Values estimated by a neural network for known or invented materials

At the ML-r²SCAN level, Ca3P4O13 (P-1) shows a hole mass of 14 m_e.
According to ML-r²SCAN, Ti2VNiO6 (C2/c) has a hole mass of 17 m_e.
At the ML-r2SCAN+rVV10 level, Mg2Cd8Te5Se5 (Cm) shows a hole mass of 0.7 m_e.
At the ML-r2SCAN+U level, FeAl2Rh3O9 (P63/mmc) shows a hole mass of 5 m_e.
According to ML-r2SCAN+rVV10, CaYGaGeO6 (P21) has a hole mass of 3 m_e.
At the ML-r2SCAN+rVV10 level, C3H2F3N3S (P21/c) shows a hole mass of 8 m_e.
At the ML-r2SCAN+U level, Ti2CrVO7 (Cm) shows a hole mass of 9 m_e.
According to ML-r2SCAN+rVV10, Na4Li2TaI7Br3 (P23) has a hole mass of 11 m_e.
According to ML-r2SCAN+U, NaMgScF6 (P21) has a hole mass of 17 m_e.
At the ML-r²SCAN level, Sc14O20(SeO4) (P1) shows a hole mass of 8 m_e.
At the ML-r²SCAN level, In3RhO6 (R-3) shows a hole mass of 5 m_e.
According to ML-r2SCAN+U, RbBaBiF6 (Cc) has a hole mass of 10 m_e.
According to ML-r²SCAN, Cs2HfTeO6 (Fm-3m) has a hole mass of 2.5 m_e.
According to ML-r2SCAN+rVV10, Na2CeAg2Te4 (P4/n) has a hole mass of 1.1 m_e.
According to ML-r²SCAN, Cs2TiF6 (P63mc) has a hole mass of 26 m_e.
According to ML-r2SCAN, averaged at 300 K, over all directions, CaAl2O4 (I-4) has a mean hole mass of 9 mₑ.